Properties predicted by machine learning (not calculations)

- CuYCaTeSe2 [Cmcm], Fe on the Y site: ML-HSE06 (remark: further charges may be stable) (+/0) donor level above the valence band 0.0 eV
- SrCu7Si4Bi7 [R-3]: ML-HSE06 predicted VBM–CBM gap 0.0 eV
- Sr2SbAs2 [P4/mbm]: ML-r2SCAN+rVV10 plasma energy ħω_p 2.9 eV
- Na3GdSb2 [P-3m1]: ML-r2SCAN hole effective mass 0.4 m_0
- Ta6Zr20CaH27 [C2/m], neutral vacant H site, H-rich growth conditions: ML-r2SCAN ΔE_f 0.9 eV
- Ir4BiBaAs4 [P4/mmm]: ML-r2SCAN formation energy per atom -0.4 eV/atom
- CsICl2(10-11) on a ZnO(0001)A substrate: ML-r2SCAN+rVV10 with HSE06 band edges VBO (CsICl2 − ZnO) 0.4 eV
- CoBiO3 [Pnma], temperature: 300: ML-r2SCAN isotropic average of the lattice thermal conductivity tensor at 300 K without isotopic disorder (phonon Boltzmann equation, r2SCAN meta-GGA) 2.5 W/(m K)
- K2PoCl5 [I4mm]: ML-r2SCAN+U+rVV10 predicted VBM–CBM gap 1.1 eV
- Al6Cu5Pd [P-3m1], (10-10) facet: ML-r2SCAN E_vac − E_F 4.5 eV
- PrTlTe2 [R-3m], Hg on the Tl site, under the most favorable growth conditions for the defect: ML-r2SCAN+rVV10 with HSE06 band edges (remark: further charges may be stable) defect formation energy E^f for a mid-gap Fermi level 0.4 eV
- WRh3NiMn [Fm-3m], (311) facet: ML-r2SCAN specific surface energy 2.4 J m-2
- KTaO3/La0.5Y0.5Al0.75Sc0.25O3 on Ba0.5Pb0.5TiO3(001): an ML model of a dielectric-dependent hybrid+SOC (remark: this method failed a lab check) CBO (La0.5Y0.5Al0.75Sc0.25O3 − KTaO3) 3.0 eV
- Hf7Fe2Ga2 [I4cm]: ML-r2SCAN plasma energy ħω_p 2.1 eV
- In0.25Ga0.75As0.3125Sb0.6875/Al0.0625Ga0.9375Sb on GaSb(110): ML-HSE06+SOC (remark: this method failed a lab check) VBO (In0.25Ga0.75As0.3125Sb0.6875 − Al0.0625Ga0.9375Sb) -0.1 eV
- HgTe [P3221], interstitial In: an ML model of the study of a defect (r2SCAN, against HSE06's band edges) (remark: further charges may be stable) defect formation energy E_f (E_F at midgap, most favorable chemical potentials) 1.3 eV